- manganese(IV) oxide (P-3m1), (0001) face: ML-r2SCAN+rVV10 ionization energy 8.45 eV
- SrAg2SnSe4 (I222), (010) surface: ML-r2SCAN ionization energy 5.40 eV
- KNbTeO6 (P-31c), (0001) surface: ML-r2SCAN ionization energy 5.87 eV
- CdCoOSe (P6_3mc), (10-10) face: ML-r2SCAN+rVV10 ionization energy 5.32 eV
- Cs2Mo2Se7 (P-1), (001) surface: ML-r2SCAN ionization energy 4.57 eV
- LiCaB15C3N12 (P-3), (0001) face: ML-r2SCAN ionization energy 3.36 eV
- strontium molybdate(VI) (I4_1/a), (001) face: ML-r2SCAN+rVV10 ionization energy 7.42 eV
- CeAsO3 (P2_1/c), (012) face: ML-r2SCAN ionization energy 4.11 eV
- Ba2CaSb2 (P2_1/c), (10-1) face: ML-r2SCAN+rVV10 ionization energy 3.45 eV
- K5AgO2Te (P4/mmm), (100) face: ML-r2SCAN+rVV10 ionization energy 2.44 eV
- Rb2KAlF6 (Fm-3m), (111) face: ML-r2SCAN ionization energy 5.83 eV
- MgZr(YO3)2 (R-3), (01-12) surface: ML-r2SCAN ionization energy 5.45 eV
- Zn2Si3Ta2O13 (P-1), (12-1) face: ML-r2SCAN ionization energy 7.50 eV
- Tl2Li2GeS4 (Fmm2), (010) surface: ML-r2SCAN+rVV10 ionization energy 5.22 eV
- Cs5As2I (I4/mcm), (001) surface: ML-r2SCAN+rVV10 ionization energy 1.90 eV
- Ca2AlSnSi2O9F (P1), (01-1) face: ML-r2SCAN ionization energy 6.50 eV
- K3Er2IrO6 (C2/m), (10-1) face: ML-r2SCAN (remark: 4f levels left out) ionization energy 2.51 eV
- ThSn2GeO8 (I-42m), (001) face: ML-r2SCAN ionization energy 7.33 eV
- AgPb2AsS4 (Pmn2_1), (010) face: ML-r2SCAN ionization energy 5.42 eV
- Al6F19 (Pbca), (001) surface: ML-r2SCAN ionization energy 10.16 eV
- Zn3SeS2 (Cc), (010) surface: ML-r2SCAN ionization energy 6.20 eV
- PdZrO3 (Pnma), (001) face: ML-r2SCAN+rVV10 ionization energy 5.63 eV
- MgCdS2 (R32), (11-23) face: ML-r2SCAN ionization energy 6.14 eV
- tellurium(VI) oxide (P2_12_12_1), (011) face: ML-r2SCAN ionization energy 8.01 eV